Learned estimates of DFT results

ML-r2SCAN+rVV10 gives monolayer MoTe2 on Rh(111) an unrelaxed W_sep of 1.68 J/m2.
ML-r2SCAN+rVV10 gives an Ag(111) contact to 1L-α-In2Se3 (octahedral In down) an unrelaxed W_sep of 0.87 J/m2.
ML-r2SCAN+rVV10 predicts that an Al(111) contact to 1L-PdSe2 has an unrelaxed W_sep of 2.28 J/m2.
ML-r2SCAN+rVV10 gives a HfN(100) contact to 1L-MoTe2 an unrelaxed W_sep of 1.43 J/m2.
ML-r2SCAN+rVV10 gives monolayer α-In2Se3 (octahedral In down) on Cu(111) an unrelaxed W_sep of 1.25 J/m2.
ML-r2SCAN+rVV10 predicts that a HfTe2 contact to 1L-MoSSe (Se side down) has an unrelaxed W_sep of 0.26 J/m2.
ML-r2SCAN+rVV10 predicts that monolayer PdSe2 on Td-WTe2 has an unrelaxed W_sep of 0.28 J/m2.
ML-r2SCAN+rVV10 predicts that a ZrSiSe contact to 1L-WSi2N4 has an unrelaxed W_sep of 0.31 J/m2.
ML-r2SCAN+rVV10 gives monolayer ZrS3 on Ni(111) an unrelaxed W_sep of 2.45 J/m2.
ML-r2SCAN+rVV10 gives an Al(110) contact to 1L-WSSe (S side down) an unrelaxed W_sep of 0.59 J/m2.
ML-r2SCAN+rVV10 predicts that a Sn(100) contact to 1L-h-BN has an unrelaxed W_sep of 0.30 J/m2.
ML-r2SCAN+rVV10 predicts that a ZrSiTe contact to 1L-ZrSe2 has an unrelaxed W_sep of 0.27 J/m2.
ML-r2SCAN+rVV10 predicts that a Pd(110) contact to 1L-PbI2 has an unrelaxed W_sep of 1.54 J/m2.
ML-r2SCAN+rVV10 gives monolayer phosphorene on TaS2 an unrelaxed W_sep of 0.33 J/m2.
ML-r2SCAN+rVV10 gives monolayer PbI2 on Zn(0001) an unrelaxed W_sep of 0.26 J/m2.
ML-r2SCAN+rVV10 gives a NbSe2 contact to 1L-HfSe2 an unrelaxed W_sep of 0.26 J/m2.
ML-r2SCAN+rVV10 predicts that an Au(100) contact to 1L-antimonene has an unrelaxed W_sep of 1.07 J/m2.
ML-r2SCAN+rVV10 gives monolayer PdSe2 on CuZn(110) an unrelaxed W_sep of 1.86 J/m2.
ML-r2SCAN+rVV10 predicts that a Cr(110) contact to 1L-antimonene has an unrelaxed W_sep of 1.81 J/m2.
ML-r2SCAN+rVV10 gives monolayer GeSe on Cd(10-10) an unrelaxed W_sep of 0.55 J/m2.
ML-r2SCAN+rVV10 predicts that a NiSi2(111) contact to 1L-h-BN has an unrelaxed W_sep of 0.28 J/m2.
ML-r2SCAN+rVV10 predicts that a Ti2CCl2 contact to 1L-InSe has an unrelaxed W_sep of 0.22 J/m2.
ML-r2SCAN+rVV10 gives a CoSi2(110) contact to 1L-GaTe an unrelaxed W_sep of 0.65 J/m2.
ML-r2SCAN+rVV10 gives a Tl(0001) contact to 1L-HfS2 an unrelaxed W_sep of 0.56 J/m2.
ML-r2SCAN+rVV10 predicts that monolayer SnO on Ti2CCl2 has an unrelaxed W_sep of 0.19 J/m2.
ML-r2SCAN+rVV10 predicts that monolayer PtS2 on Ni(111) has an unrelaxed W_sep of 1.77 J/m2.
ML-r2SCAN+rVV10 predicts that monolayer BiOCl on W(111) has an unrelaxed W_sep of 0.75 J/m2.
ML-r2SCAN+rVV10 predicts that a NbC(100) contact to 1L-PdSe2 has an unrelaxed W_sep of 1.24 J/m2.
ML-r2SCAN+rVV10 gives a Td-MoTe2 contact to 1L-PdS2 an unrelaxed W_sep of 0.28 J/m2.
ML-r2SCAN+rVV10 gives an As(0001) contact to 1L-SnO an unrelaxed W_sep of 0.22 J/m2.
ML-r2SCAN+rVV10 predicts that a ZrSiS contact to 1L-Bi2Se3 has an unrelaxed W_sep of 0.30 J/m2.
ML-r2SCAN+rVV10 gives a Mo(110) contact to 1L-SnSe2 an unrelaxed W_sep of 6.36 J/m2.